Surrogate-model predictions

A complex of a P_In substitution and a N atom at an interstitial site in crystalline InGaZnO4, with Ga and Zn ordered in rows was studied in ML-predicted HSE06, where its neutral complex dissociation energy equals 2.23 eV.
One W atom in place of a host Hf atom with a single Ta atom replacing Hf as its nearest neighbour in monoclinic HfO2 was studied in surrogate HSE06, where its complex binding energy with E_F at mid-gap equals -0.12 eV.
A single O vacancy as a nearest neighbour of the P-on-Ga substitution in β-Ga2O3 was studied in estimated HSE06, where its fixed-charge binding energy for P_Ga(+2) + v_O(+2) → P_Ga–v_O(+4) equals -0.89 eV.
Y on Ga's site next to interstitial Fe in wurtzite GaN was studied in ML-predicted HSE06, where its energy lowering upon pairing, Y_Ga(0) + Fe_i(+1) → Y_Ga–Fe_i(+1) equals 0.2 eV.
Within surrogate HSE06, C replacing an O atom next to a H interstitial in zircon-type ZrSiO4 is found to have a charge-conserving binding energy for C_O(0) + H_i(+1) → C_O–H_i(+1) of 1.35 eV.
Be on Si's site next to Nb on Si's site in 4H-SiC was studied in estimated HSE06, where its binding energy (attraction positive) for Be_Si(-2) + Nb_Si(+1) → Be_Si–Nb_Si(-1) equals 1.4 eV.
Within estimated HSE06, O on the N site beside Hf on the B site in h-BN (space group P63/mmc) is found to have a binding energy (Fermi level at the valence band's top) of -0.26 eV.
The V_Si-N_i complex in diamond cubic Si (space group Fd-3m) was studied in ML-estimated HSE06, where its binding energy (positive if they attract) (Fermi level at mid-gap) equals 2.83 eV.
Within estimated HSE06, the O_S-Sr_Mo pair in 2H-MoS2 (space group P63/mmc) is found to have a stabilization energy of the pair in O_S(0) + Sr_Mo(-1) → O_S–Sr_Mo(-1) of 1.07 eV.
Within ML-predicted HSE06, W on the Cd sublattice next to one Si atom in place of a host Cd atom in zinc-blende CdTe (space group F-43m) is found to have a binding energy (positive if they attract) (Si_Cd(+2) + W_Cd(+1) → Si_Cd–W_Cd(+3)) of -0.3 eV.
The B_Si-Ga_N pair in sinoite (Si2N2O) was studied in surrogate HSE06, where its association energy for B_Si(0) + Ga_N(+1) → B_Si–Ga_N(+1) equals 3.3 eV.
Within ML-predicted HSE06, the I_O-Ta_Y pair in cubic Y2O3 is found to have a binding energy of the complex formed via I_O(-1) + Ta_Y(+1) → I_O–Ta_Y(0) of 1.39 eV.